Estimates, from a fitted model

For each compound: ML-estimated energy gap [eV]; ML-estimated dielectric constant
RbPtNO4 2.12 6.6
ErV1.92P0.08BiO8 2.65 23
ScCoFe2O6 1.62 19
Zr0.3Ti0.7S3 1.21 13
In0.82Ga0.18N 1.24 12
Mn3Ge2Se6 1.72 12
LaAl0.95Sc0.05O3 5.72 25
La3BiS5Br2 (#9) 2.05 22
Pr1.9La0.1O3 4.29 25
Ge4In2Rh4Sr 0.42 28
Ag0.7Rb0.3GaSiS4 (#82) 3.31 8
PrBO3 5.76 14
V1.9Co0.1O3 0.73 17
KDyCeLi3S5 2.22 12
CeGaSe2O 1.42 17
CuGa0.61In0.39Se2 1.33 11